Calculated results with some random noise added

1. baddeleyite-type HfO2, Ca occupying one Hf site directly beside one Ca atom in place of a host Hf atom: approximate HSE06 (remark: the host may rearrange around Ca_Hf–Ca_Hf(0); the host may rearrange around Ca_Hf–Ca_Hf(-1)) thermodynamic 0/-1 level above the valence band 0.53 eV
2. zincite (ZnO), nearest-neighbour pair of the Na-on-Zn substitution and N at a site normally held by O: approximate HSE06 +2/-1 level relative to the VBM 1.37 eV
3. wurtzite GaN, As_N substitutional defect adjacent to substitutional C on the N site: approximate HSE06 E(0/-1) − E_VBM 1.84 eV
4. α-Al2O3 (R-3c), Mg occupying one Al site in the first coordination shell of a single C atom replacing Al: approximate HSE06 (remark: C_Al–Mg_Al(-5) has rearranged away from the named sites; the host may rearrange around C_Al–Mg_Al(-5); some electrons of C_Al–Mg_Al(-5) may be the host's own; C_Al–Mg_Al(-5) may not be converged; C_Al–Mg_Al(-6) can rearrange into a lower defect; C_Al–Mg_Al(-6) has rearranged away from the named sites; the host may rearrange around C_Al–Mg_Al(-6); some electrons of C_Al–Mg_Al(-6) may be the host's own; C_Al–Mg_Al(-6) may not be converged) -5/-6 thermodynamic level (from VBM) 8.19 eV
5. α-quartz SiO2, C occupying one O site adjacent to Ga at a site normally held by Si: approximate HSE06 (remark: C_O–Ga_Si(-3) may not be converged; C_O–Ga_Si can rearrange into a lower defect) thermodynamic charge transition level (-2/-3) from the valence band 6.4 eV
6. 4H-SiC, F_i defect with the Si monovacancy as its nearest neighbour: approximate HSE06 (remark: v_Si–F_i can rearrange into a lower defect) transition level above valence band (0/-1) 1.39 eV
7. MgO (Fm-3m), nearest-neighbor pair of titanium replacing a magnesium atom and fluorine substituting for oxygen: approximate HSE06 +3/+2 level relative to the VBM 2.32 eV
8. InGaZnO4 (P2/m), zinc replacing a gallium atom, an ordered alloy: approximate HSE06 +1/0 level, VBM-referenced -0.18 eV